Estimates, from a fitted model

# ML-estimated thermal conductivity [W/(m K)]; ML-estimated shear modulus [GPa]; ML-estimated Young's modulus [GPa]; ML-estimated atomic volume [Å³ per atom]
Y2Hf2Se7: 1.03 30 73 24.9
TmNiMg: 19.6 26 70 20.1
orthorhombic lanthanum gadolinium oxide (LaGdO3) [Pnma, no. 62]: 2.09 66 170 15.49
CsLi0.5Ag2.5Se2: 0.282 13 33 25.9
In2IrO5: 6.6 64 180 12.00
Fe2AgSe3: 2.49 14 37 22.6
CdIn2SiP4: 7.3 37 100 23.1
WN0.9118Cd0.0282: 24.8 160 400 10.56
TlGe7: 10.9 34 80 22.3
SeBiCl: 0.98 13 32 27.4
Te0.98Os0.02O2: 2.29 21 54 14.78
Ba3Ce2Ag6Sn3S15: 0.468 21 53 24.2
Ti4.0864Nb1.0216Ge2.165Al0.727: 9.6 80 210 16.30
Ba3Ti4S11: 0.478 26 65 22.6
SrBa9Tm8Ca4O26: 1.32 57 140 16.60
tetragonal Ga2HgTe4 [I-4, no. 82]: 1.23 18 47 31.0
GdAu4Si2: 14.7 36 100 18.02
Zn6CrP6: 3.89 47 120 17.88
Rb4ZnBr6: 0.59 6.7 17 35.8
CaSiSb2: 3.73 18 46 28.6
LaSbTe2O: 1.19 22 56 27.0
Sr3YRhO6: 1.90 65 170 14.18
F8FeGdLi2: 2.45 31 79 11.87
Sb4Se3O12: 3.16 30 75 14.51
Ca0.6Sr0.4SnO3: 2.96 90 210 12.70
ScDy4NO10: 1.82 65 170 12.87
BaMgZnO4 [Imma]: 2.08 51 130 13.07
Cd3Li2P2S6Se3: 1.27 16 42 22.9
Cu3NbS3.39Se0.61: 2.83 27 66 20.5
Y4SiTe4: 1.14 29 72 30.1
MgCd2P2: 2.32 30 77 20.9
Mg3Ga7B2: 31.5 38 100 16.55